Estimates, from a fitted model

For each compound: ML-estimated κ_L [W/(m K)]; ML-estimated atomic volume [Å³]
DyNi10B2: 4.88, 11.11
MoSe<sub>1.34</sub>Te<sub>0.66</sub>: 13.2, 21.8
Mg2Al2CdIn6Sb10: 3.47, 31.8
Eu5Sb6Pd4: 1.51, 25.5
ScBeSb: 13.6, 17.95
La<sub>0.8455</sub>Nd<sub>0.0445</sub>Fe<sub>4</sub>Sb<sub>12.02</sub>: 1.43, 22.5
ZrHf<sub>0.06</sub>Co<sub>0.94</sub>Bi: 6.8, 19.76
CoSi<sub>0.99</sub>Ge<sub>0.01</sub>: 9.8, 11.00